Estimates for ideal, clean interfaces

Calculations on a cubic HfRu(110)/fluorite CaF2(110) stack with ML-estimated r2SCAN+rVV10 (remark: this method failed a lab check: work of separation) yield a separation work of 0.9 J m-2.
Calculations on a hexagonal MoS2(0001)/cubic BP(111)A stack with ML-estimated r2SCAN+rVV10 yield a separation work of 1 J m-2.
With ML-estimated r2SCAN+rVV10, we obtain for the Os(0001)/WSi2(001) interface (remark: this method has passed no lab check, and failed one on pairs that react) an ideal work of separation (W_sep) of 4.7 J m-2.
With ML-estimated r2SCAN+rVV10, we obtain for a γ′-Cu3Al(001)/hexagonal Re(10-10) stack a separation work of 3.7 J m-2.